# Estimates from a network trained on simulations for known or invented materials (not simulated directly)

With ML-r2SCAN+U, we obtain for the (101) face of Cu<sub>3</sub>GeO<sub>5</sub> (space group P-1) (from the bulk band edges) a VBM depth below vacuum of 6.2 eV.